Q: What does ML-HSE06 give for Ba4CaTe5 [I4/mmm]?
A: The estimated bandgap is 2.16 eV.

Q: What does ML-r²SCAN+rVV10 give for the (13-1) facet of Na12Sb3PSe16 [C2]?
A: The ionization potential is 4.91 eV.